Output of a DFT surrogate for real and hypothetical materials.

When a-Al2O3 with a TaY overlayer is calculated with ML-r2SCAN meta-GGA (remark: a learned potential made the glass; this method failed a lab check), the metal gate effective work function is 3.39 eV.
We ran ML-r2SCAN meta-GGA on a-HfO2 with a MgSi overlayer, with 4.5 O/nm² at the interface (remark: a learned potential made the glass; this method failed a lab check) and found that its metal gate effective work function is 3.51 eV.
We ran ML-r2SCAN meta-GGA on a-SiO2 with a crystalline Sc overlayer (remark: a learned potential made the glass; this method failed a lab check) and found that its metal gate effective work function is 3.30 eV.
When a-HfSiO4 with a ReTc overlayer is calculated with ML-r2SCAN meta-GGA (remark: a learned potential made the glass; this method failed a lab check), the metal gate effective work function is 4.33 eV.
When crystalline V3TiC4 on amorphous ZrO2 is calculated with ML-r2SCAN meta-GGA (remark: a learned potential made the glass; this method failed a lab check), the metal gate effective work function is 4.33 eV.
When a-Al2O3 with a largely disordered PtTl overlayer, with 4.5 O/nm² at the interface is calculated with ML-r2SCAN meta-GGA (remark: a learned potential made the glass; this method failed a lab check), the metal gate effective work function is 5.32 eV.
We ran ML-r2SCAN meta-GGA on crystalline Ni3Al on amorphous Al2O3 with 2 O/nm² between them (remark: a learned potential made the glass; this method failed a lab check) and found that its metal gate effective work function is 4.90 eV.
When a-Al2O3 with a TaGa overlayer, with 2 O/nm² at the interface is calculated with ML-r2SCAN meta-GGA (remark: a learned potential made the glass; this method failed a lab check), the metal gate effective work function is 4.41 eV.
When a-HfSiO4 with a Pd overlayer, with 7 O/nm² at the interface is calculated with ML-r2SCAN meta-GGA (remark: a learned potential made the glass; this method failed a lab check), the metal gate effective work function is 6.42 eV.
We ran ML-r2SCAN meta-GGA on a-Al2O3 with a largely disordered Au3Lu overlayer, with 4.5 O/nm² at the interface (remark: a learned potential made the glass; this method failed a lab check) and found that its metal gate effective work function is 4.95 eV.
We ran ML-r2SCAN meta-GGA on a-HfO2 with a crystalline Nb3MoC4 overlayer, with 7 O/nm² at the interface (remark: a learned potential made the glass; this method failed a lab check) and found that its metal gate effective work function is 4.39 eV.
When a-ZrO2 with a Pd3Cu overlayer, with 4.5 O/nm² at the interface is calculated with ML-r2SCAN meta-GGA (remark: a learned potential made the glass; this method failed a lab check), the metal gate effective work function is 5.69 eV.
When a-SiO2 with a Ga3Pd overlayer is calculated with ML-r2SCAN meta-GGA (remark: a learned potential made the glass; this method failed a lab check), the metal gate effective work function is 4.20 eV.
When a-HfO2 with a Zn overlayer is calculated with ML-r2SCAN meta-GGA (remark: a learned potential made the glass; this method failed a lab check), the metal gate effective work function is 3.85 eV.
When a-HfO2 with a crystalline BaCo overlayer is calculated with ML-r2SCAN meta-GGA (remark: a learned potential made the glass; this method failed a lab check), the metal gate effective work function is 3.29 eV.
We ran ML-r2SCAN meta-GGA on a-Al2O3 with a Ca3Si overlayer (remark: a learned potential made the glass; this method failed a lab check) and found that its metal gate effective work function is 3.20 eV.
We ran ML-r2SCAN meta-GGA on a-Al2O3 with a crystalline W3TaC4 overlayer (remark: a learned potential made the glass; this method failed a lab check) and found that its metal gate effective work function is 4.03 eV.
We ran ML-r2SCAN meta-GGA on crystalline Ta3Ni on amorphous Al2O3 (remark: a learned potential made the glass; this method failed a lab check) and found that its metal gate effective work function is 4.01 eV.
We ran ML-r2SCAN meta-GGA on a-ZrO2 with a crystalline Tl3Al overlayer, with 4.5 O/nm² at the interface (remark: a learned potential made the glass; this method failed a lab check) and found that its metal gate effective work function is 4.33 eV.
We ran ML-r2SCAN meta-GGA on a-HfO2 with a crystalline Os3Hf overlayer (remark: a learned potential made the glass; this method failed a lab check) and found that its metal gate effective work function is 4.18 eV.
We ran ML-r2SCAN meta-GGA on a-HfSiO4 with a PtV overlayer (remark: a learned potential made the glass; this method failed a lab check) and found that its metal gate effective work function is 4.59 eV.
We ran ML-r2SCAN meta-GGA on crystalline Nb3MoC4 on amorphous Al2O3 with 4.5 O/nm² between them (remark: a learned potential made the glass; this method failed a lab check) and found that its metal gate effective work function is 4.31 eV.
When a-Al2O3 with a crystalline W3MgN4 overlayer is calculated with ML-r2SCAN meta-GGA (remark: a learned potential made the glass; this method failed a lab check), the metal gate effective work function is 4.32 eV.
We ran ML-r2SCAN meta-GGA on a-HfO2 with a crystalline MoScN2 overlayer (remark: a learned potential made the glass; this method failed a lab check) and found that its metal gate effective work function is 3.71 eV.